Predictions of a model fitted to DFT for real and hypothetical materials.

SrSnIr4 (F-43m) | ML-r2SCAN | interband ε$_{2}$ at 2 eV 38.8
Cu$_{7}$In$_{2}$Mg$_{5}$Ca$_{3}$Ba$_{2}$ (P1) | ML-r2SCAN | electronic DOS at the Fermi energy 0.535 per eV per atom
Sb$_{6}$TeAs$_{5}$S$_{3}$ (P-3m1) | ML-r²SCAN+rVV10 | CIELAB lightness L* 80.2
Fe$_{18}$Al$_{7}$Hf$_{2}$La$_{3}$ (R-3m) | ML-r2SCAN (remark: probably metallic, and in good metals electrons carry most of the heat) | minimal lattice thermal conductivity (k$_{min}$) 0.98 W/m·K
CsCl-type ThTe (110) on top of tetragonal CuAl$_{2}$ (211) | ML-r²SCAN+rVV10 | contact potential V$_{c}$ -1.90 eV
CHfO$_{4}$ (I4$_{1}$md) | ML-PBEsol+U | absolute value of the hydrostatic piezoelectric modulus d$_{h}$ 0.40 pC/N
V$_{2}$Mo$_{2}$C$_{3}$ (C2/m) | ML-r2SCAN | CIELAB lightness L* 78.3
Cr2TiO5 (Cmcm), (511) surface | ML-r²SCAN+U | isotropic surface stress f (tensile positive) 1.79 N/m